Rough figures, taken from calculations and perturbed at random

HfO2 (space group Pca21), Al on Hf's site next to Ti on Hf's site by approximate HSE06 -> binding energy (positive if they attract) (Al_Hf(0) + Ti_Hf(0) → Al_Hf–Ti_Hf(0)) 0.53 eV